Surrogate-model predictions

cubic LaPt2(100)/tetragonal ZrS(001) interface by ML-estimated r2SCAN+rVV10 -> work of separation 1.4 J/m²